ML-HSE06 gives As2TeSeBr2 in Pm, No. 6 a predicted band gap of 1.62 eV.
ML-HSE06 gives CsNaWOF6 in Cmc21, No. 36 a predicted band gap of 6.18 eV.
ML-HSE06 gives NaTlOF6 in P-42m a predicted band gap of 3.11 eV.
ML-G0W0 with spin-orbit coupling predicts that CsV2AsO8 in P-3 has a predicted band gap of 5.32 eV.
ML-HSE06 predicts that H27C37SN3O8 in Aea2, No. 41 has a predicted band gap of 2.67 eV.
ML-HSE06 gives K2WBr4Cl2 in P-3m1, No. 164 a predicted band gap of 1.22 eV.
ML-HSE06 gives Sc2Rh3I10Br5 in R-3, No. 148 a predicted band gap of 2.00 eV.
ML-G0W0 with spin-orbit coupling predicts that LiBaInTe2 in R3m, No. 160 has a predicted band gap of 1.89 eV.
ML-HSE06 gives Mg8ScAl15Ge8N32 in I-4, No. 82 a predicted band gap of 4.44 eV.
ML-HSE06 predicts that Tl4Co2Si2Ge3Te11 in P1, No. 1 has a predicted band gap of 1.04 eV.
ML-HSE06 gives Ca4Cd3ZnHf8O24 in Pmc21 a predicted band gap of 4.94 eV.
ML-HSE06 gives GeTh2S4 in Fdd2, No. 43 a predicted band gap of 0.70 eV.
ML-HSE06 predicts that Sr6Ta3SbRh2O18 in C2/m, No. 12 has a predicted band gap of 2.71 eV.
ML-HSE06 gives K3La2NpS6 in C2/m, No. 12 a predicted band gap of 2.10 eV.
ML-HSE06+D3 gives CuCrP2Se6 in C2, No. 5 a predicted band gap of 1.39 eV.
ML-DD-r²SCANH with spin-orbit coupling predicts that LiSr2AlAs2Se in P2/m, No. 10 has a predicted band gap of 1.86 eV.
ML-HSE06 predicts that Hf2Rh6S6O7 in P2/c, No. 13 has a predicted band gap of 1.29 eV.
ML-HSE06 gives CsNaCdCl4 in Pm, No. 6 a predicted band gap of 4.97 eV.
ML-HSE06 gives Sr2TlIrF8 in P-1, No. 2 a predicted band gap of 3.37 eV.
ML-HSE06 gives Ba2NiPtO6 in Fm-3m a predicted band gap of 0.00 eV.
ML-HSE06 gives Eu2SeI2 in R-3m, No. 166 a predicted band gap of 1.63 eV.
ML-HSE06 gives Be8Si18O41(BO3)2 in C2 a predicted band gap of 7.23 eV.
ML-HSE06 predicts that YPt5Sb in P4/mmm has a predicted band gap of 0.00 eV.
ML-GW (G0W0@r²SCAN) predicts that Ba4SbPO in I4mm, No. 107 has a predicted band gap of 1.59 eV.